| Crystal | Functional | Remark | Result |
|---|---|---|---|
| glassy Al-Si-Sc-O-N (cation ratio Al:Si:Sc = 52:33:15, N/(N+O) = 0.2) | ML-r2SCAN meta-GGA | a learned potential made the glass | predicted bandgap energy with band tails included 3.37 eV |
| glassy SiTiO$_x$ (Si:Ti = 67:33) | ML-r2SCAN meta-GGA | a learned potential made the glass | predicted bandgap energy with band tails included 3.46 eV |
| amorphous Sr39Y32Si29 oxide | ML-HSE06 hybrid DFT | a learned potential made the glass | predicted bandgap energy with band tails included 5.04 eV |
| glassy Si–Te–Se (10 at.% Si, 75 at.% Te and 15 at.% Se) | ML-r²SCAN+D3 | a learned potential made the glass | predicted bandgap without tail states 1.03 eV |
| glassy Si-Sr-Ta-O-N (cation ratio Si:Sr:Ta = 42:35:23, N/(N+O) = 0.23) | ML-HSE06 hybrid DFT | a learned potential made the glass | predicted bandgap energy with band tails included 3.97 eV |
| glassy GeTiLaO$_x$ (Ge:Ti:La = 81:13:6) | ML-HSE06 hybrid DFT | a learned potential made the glass | predicted bandgap energy with band tails included 4.77 eV |
| amorphous Si49Al42Sc9 oxynitride with 5% N | ML-HSE06 hybrid DFT | a learned potential made the glass | predicted bandgap energy with band tails included 5.00 eV |
| amorphous Si25S75 | ML-r²SCAN+D3 | a learned potential made the glass | predicted bandgap without tail states 2.99 eV |
| glassy Si$_{0.61}$Ti$_{0.3}$Al$_{0.09}$O$_x$ | ML-r2SCAN meta-GGA | a learned potential made the glass | predicted bandgap energy with band tails included 3.26 eV |
| glassy Si$_{0.66}$Sr$_{0.19}$Mg$_{0.15}$O$_x$ | ML-HSE06 hybrid DFT | a learned potential made the glass | predicted bandgap energy with band tails included 5.47 eV |
| glassy Al$_{0.75}$La$_{0.19}$Si$_{0.06}$O$_x$ | ML-HSE06 hybrid DFT | a learned potential made the glass | predicted bandgap energy with band tails included 5.35 eV |
| glassy Ge–Si–Sb–S (26 at.% Ge, 13 at.% Si, 19 at.% Sb and 42 at.% S) | ML-r²SCAN+D3 | a learned potential made the glass | predicted bandgap without tail states 1.52 eV |
| glassy Si–As–Te (19 at.% Si, 16 at.% As and 65 at.% Te) | ML-HSE06 hybrid DFT | a learned potential made the glass | predicted bandgap without tail states 1.54 eV |
| glassy La-Si-O-N (cation ratio La:Si = 65:35, N/(N+O) = 0.14) | ML-HSE06 hybrid DFT | a learned potential made the glass | predicted bandgap energy with band tails included 4.43 eV |
| amorphous Si46Ga6Se24S24 | ML-r²SCAN+D3 | a learned potential made the glass | predicted bandgap without tail states 1.92 eV |
| glassy Ga–Si–As–Te (8 at.% Ga, 6 at.% Si, 61 at.% As and 25 at.% Te) | ML-r²SCAN+D3 | a learned potential made the glass | predicted bandgap without tail states 1.21 eV |
| glassy Al$_{0.5}$Si$_{0.41}$Sc$_{0.09}$O$_x$ | ML-r2SCAN meta-GGA | a learned potential made the glass | predicted bandgap energy with band tails included 4.34 eV |
| glassy Si$_{0.63}$Y$_{0.29}$Mg$_{0.08}$O$_x$ | ML-r2SCAN meta-GGA | a learned potential made the glass | predicted bandgap energy with band tails included 4.68 eV |
| glassy As–Se (45 at.% As and 55 at.% Se) | ML-HSE06 hybrid DFT | a learned potential made the glass | predicted bandgap without tail states 2.15 eV |
| glassy Si-Sr-O-N (cation ratio Si:Sr = 86:14, N/(N+O) = 0.37) | ML-HSE06 hybrid DFT | a learned potential made the glass | predicted bandgap energy with band tails included 4.33 eV |
| glassy Sb–Te–Se–S (15 at.% Sb, 50 at.% Te, 22 at.% Se and 13 at.% S) | ML-HSE06 hybrid DFT | a learned potential made the glass | predicted bandgap without tail states 1.30 eV |
| amorphous Ge23C13Se64 | ML-r²SCAN+D3 | a learned potential made the glass | predicted bandgap without tail states 1.78 eV |
| amorphous Au55Si45 oxynitride with 37% N | ML-r2SCAN meta-GGA | a learned potential made the glass | predicted bandgap energy with band tails included 2.00 eV |
| glassy Ge–Si–Te (22 at.% Ge, 6 at.% Si and 72 at.% Te) | ML-r²SCAN+D3 | a learned potential made the glass | predicted bandgap without tail states 0.96 eV |
| amorphous Sb22S57Se21 | ML-r²SCAN+D3 | a learned potential made the glass | predicted bandgap without tail states 1.30 eV |
| glassy La$_{0.45}$Mg$_{0.24}$Sc$_{0.17}$Si$_{0.14}$O$_x$ | ML-HSE06 hybrid DFT | a learned potential made the glass | predicted bandgap energy with band tails included 5.12 eV |
| glassy Sb–Te–S (13 at.% Sb, 77 at.% Te and 10 at.% S) | ML-HSE06 hybrid DFT | a learned potential made the glass | predicted bandgap without tail states 1.14 eV |
| glassy Y-Si-O-N (cation ratio Y:Si = 58:42, N/(N+O) = 0.4) | ML-HSE06 hybrid DFT | a learned potential made the glass | predicted bandgap energy with band tails included 4.04 eV |
| glassy Ge–Si–Te–Se (31 at.% Ge, 12 at.% Si, 46 at.% Te and 11 at.% Se) | ML-r²SCAN+D3 | a learned potential made the glass | predicted bandgap without tail states 1.13 eV |
| glassy As–Sb–S (38 at.% As, 8 at.% Sb and 54 at.% S) | ML-HSE06 hybrid DFT | a learned potential made the glass | predicted bandgap without tail states 2.46 eV |
| glassy Li$_{0.56}$La$_{0.23}$Si$_{0.21}$O$_x$ | ML-r2SCAN meta-GGA | a learned potential made the glass | predicted bandgap energy with band tails included 3.97 eV |
| glassy Ge–As–Te–S (3 at.% Ge, 54 at.% As, 33 at.% Te and 10 at.% S) | ML-HSE06 hybrid DFT | a learned potential made the glass | predicted bandgap without tail states 1.53 eV |